{"compound": "magnesium cadmium zinc sulfide Mg2CdZnS4", "space_group": "I-42m", "system": "vacant Cd site, in the growth that favours it most", "method": "ML-r2SCAN with HSE06 band edges", "remark": "further charges may be stable", "formation energy with Fermi level in mid gap [eV]": 2.11}
{"compound": "La3TbO6", "space_group": "Ia-3", "system": "interstitial Tb, in the growth that favours it most", "method": "ML-r2SCAN with HSE06 band edges", "remark": "further charges may be stable", "formation energy with Fermi level in mid gap [eV]": -1.29}
{"compound": "hafnium zirconium chloride HfZr2Cl6", "space_group": "Cm", "system": "H at an interstitial site", "method": "an ML model of the study of a defect (r2SCAN+rVV10, against HSE06's band edges)", "remark": "further charges may be stable", "defect's formation energy in mid-gap, under the growth that favours it [eV]": 0.92}
{"compound": "CdAlAsSe", "space_group": "R3m", "system": "S at the As position, in the growth that favours it most", "method": "ML-r2SCAN+rVV10 with HSE06 band edges", "remark": "further charges may be stable", "formation energy with Fermi level in mid gap [eV]": 0.37}
{"compound": "orthorhombic PZO", "system": "Sr at the Pb position", "method": "an ML model of the study of a defect (r2SCAN, against HSE06's band edges, with one trapped carrier's self-interaction removed)", "remark": "further charges may be stable", "defect's formation energy in mid-gap, under the growth that favours it [eV]": 0.22}
{"compound": "PbTiO3", "space_group": "I4/m", "system": "Te on Pb's site, in the growth that favours it most", "method": "ML-r2SCAN with HSE06 band edges", "remark": "further charges may be stable", "formation energy with Fermi level in mid gap [eV]": 0.27}
{"compound": "diiodine trioxide", "space_group": "P2_1/c", "system": "Cl at the O position", "method": "an ML model of the study of a defect (r2SCAN+rVV10, against HSE06's band edges)", "remark": "further charges may be stable", "defect's formation energy in mid-gap, under the growth that favours it [eV]": 1.58}
{"compound": "K2BC3N3", "space_group": "Fdd2", "system": "native N interstitial, in the growth that favours it most", "method": "ML-r2SCAN with HSE06 band edges", "remark": "further charges may be stable", "formation energy with Fermi level in mid gap [eV]": 3.03}
{"compound": "MgAl3PTe4", "space_group": "Amm2", "system": "Te on the Mg site, in the growth that favours it most", "method": "ML-r2SCAN with HSE06 band edges", "remark": "further charges may be stable", "formation energy with Fermi level in mid gap [eV]": 1.45}
{"compound": "magnesium zirconium oxide Mg2ZrO4", "space_group": "Pbam", "system": "Ni at the Mg position, in the growth that favours it most", "method": "ML-r2SCAN with HSE06 band edges", "remark": "further charges may be stable", "formation energy with Fermi level in mid gap [eV]": 0.32}
{"compound": "boron nitride", "space_group": "P6_3mc", "system": "native B interstitial, in the growth that favours it most", "method": "ML-r2SCAN with HSE06 band edges", "remark": "further charges may be stable", "formation energy with Fermi level in mid gap [eV]": 8.67}
{"compound": "CaSb2O4", "space_group": "C2/c", "system": "vacant O site, in the growth that favours it most", "method": "ML-r2SCAN with HSE06 band edges", "remark": "further charges may be stable", "formation energy with Fermi level in mid gap [eV]": 1.27}
{"compound": "arsenic(III) sulfide", "space_group": "P2_1/c", "system": "P at the S position, in the growth that favours it most", "method": "ML-r2SCAN+rVV10 with HSE06 band edges", "remark": "further charges may be stable", "formation energy with Fermi level in mid gap [eV]": 1.58}
{"compound": "Rb6Gd6Te10As2S5", "space_group": "P-1", "system": "vacant Te site, in the growth that favours it most", "method": "ML-r2SCAN+rVV10 with HSE06 band edges", "remark": "further charges may be stable", "formation energy with Fermi level in mid gap [eV]": 0.93}
{"compound": "Cd2OS", "space_group": "P3m1", "system": "N at the S position, in the growth that favours it most", "method": "ML-r2SCAN+rVV10 with HSE06 band edges", "remark": "further charges may be stable", "formation energy with Fermi level in mid gap [eV]": 3.35}
{"compound": "intermetallic Hf2Ni2GaBi", "space_group": "I-42d", "system": "native Ga interstitial, in the growth that favours it most", "method": "ML-r2SCAN with HSE06 band edges", "remark": "further charges may be stable", "formation energy with Fermi level in mid gap [eV]": 3.25}